ML-r2SCAN with HSE06's shift predicts that amorphous Mg oxynitride with 49% N (remark: a learned potential made the glass; this method failed a lab check) has an estimated E_Tauc of 2.46 eV.

ML-PBEsol+SOC predicts that Au9 Ca1 In4 Mg2 Pd2 [Cmmm] has a ρ(300 K) of 16.6 μΩ·cm.

ML-r²SCAN predicts that Cs2Na2CeS4 [C2/m] has a static dielectric constant of 10.7.

ML-r²SCAN gives O10 Sr5 Ta2 [P21] a hole eff. mass of 16.0 m_0.